Machine-learning estimates, not calculations

compound & theory & remark & work of separation [J/m²] \\
\hline
RuAl (110) deposited on SrY$_{2}$O$_{4}$ (001) & ML-estimated r2SCAN+rVV10 & this method failed a lab check: work of separation & 1.4 \\
Fm-3m Ag(111) on R-3 La4Ti3O12(0001) & ML-estimated r2SCAN+rVV10 & this method failed a lab check: work of separation & 0.7 \\
Pm-3m TmIn3(100) on Fd-3m Pd13Te3(100) & ML-estimated r2SCAN+rVV10 & - & 3.3 \\
BiOF (001) deposited on t-ZrO$_{2}$ (001) & ML-estimated r2SCAN+rVV10 & - & 1 \\
Hf$_{2}$Ge (101) deposited on WSi$_{2}$ (001) & ML-estimated r2SCAN+rVV10 & - & 3.7 \\
Cu$_{3}$NbSe$_{4}$ (110) deposited on Ge (110) & ML-estimated r2SCAN+rVV10 & - & 1 \\
MgAu (100) deposited on TiC (100) & ML-estimated r2SCAN+rVV10 & - & 1.9 \\
Ba(110) on Ni2Si(101) (Co2Si structure) & ML-estimated r2SCAN+rVV10 & this method has passed no lab check, and failed one on pairs that react & 2.2 \\
Pbam Y4C5(110) on Pnma PdGe(111) & ML-estimated r2SCAN+rVV10 & - & 2.2 \\
P63/mmc Er(0001) on P63/mmc Nb2GaC(0001) & ML-estimated r2SCAN+rVV10 & - & 3.6 \\
TiAl$_{3}$ (001) deposited on K$_{2}$Pt (111) & ML-estimated r2SCAN+rVV10 & this method failed a lab check: work of separation & 0.6 \\
Pm-3m HfRu(111) on F-43m TiCoSb(110) & ML-estimated r2SCAN+rVV10 & this method failed a lab check: work of separation & 3.5 \\
hexagonal YSi$_{2}$ (10$\bar{1}$1) deposited on BaS$_{3}$ (101) & ML-estimated r2SCAN+rVV10 & this method failed a lab check: work of separation & 1 \\
MgPd (111) deposited on MoSe$_{2}$ (0001) & ML-estimated r2SCAN+rVV10 & this method failed a lab check: work of separation & 1 \\
NiSi$_{2}$ (111) deposited on NbC (100) & ML-estimated r2SCAN+rVV10 & - & 2.1 \\
C2/m CuAl(11-2) on Fd-3m PrMg2(110) & ML-estimated r2SCAN+rVV10 & - & 2.7 \\